- ScSe12Te5V3 (Cmc21, orthorhombic): ML-r²SCAN+rVV10 density 5.32 g/cm^3
- Ni12PdZn3 (P4/mmm, tetragonal): ML-DFT-r2SCAN unscreened Drude plasma frequency ħω_p 4.85 eV
- BaGe2Sb2 (P42mc, tetragonal): ML-r²SCAN+rVV10 and r²SCAN maximum longitudinal piezoelectric coefficient d33* 0.9 pC/N
- amorphous In21Te79: ML-r²SCAN+rVV10 (remark: a learned potential made the glass) average coordination number 2.9
- BaSi2O5(100) deposited on SiC2N4(111): ML-r²SCAN+rVV10 interface dipole potential step ΔV -1.82 eV
- Al3Ba7C7Hf21N16 (P-3m1, trigonal): ML-DFT-r2SCAN interband contribution to ε2 at 1.25 eV 20.8
- Bi8PtRh6Ti7 (Immm, orthorhombic): ML-DFT-r2SCAN bulk modulus under hydrostatic loading 114 GPa
- CoCu5GeS10Sc3 (Pm, monoclinic): ML-r²SCAN shifted to the HSE06 gap Δn (long-wavelength limit) 0.131
- C14H12Br2O2 (Pc, monoclinic): ML-r²SCAN + spin-orbit coupling VB spin splitting 0.03 meV
- CoPt3Sr2 (P63/m, hexagonal): ML-DFT-r2SCAN N(EF) with SOC 0.418 per eV per atom
- EuGaO3 (Ibam, orthorhombic), at T = 300 K: ML-DFT-r2SCAN coherences' conductivity κC as a percentage of total lattice thermal conductivity 6.7
- AgLaNiPd (P63mc, hexagonal): ML-DFT-r2SCAN N(EF) with SOC 0.492 per eV per atom